{"formula": "Sc₀.₈Sn₀.₂O₁.₁₆N₀.₂₉ on top of GaN", "xc": "ML-r²SCAN with hybrid band edges", "remark": "a learned potential made the glass; this method failed a lab check", "CBO (Sc₀.₈Sn₀.₂O₁.₁₆N₀.₂₉ minus GaN) [eV]": 0.6}
{"formula": "Ba₃Ca₄O₇", "sg": "Immm", "xc": "ML-HSE06", "ε_∞": 3.6}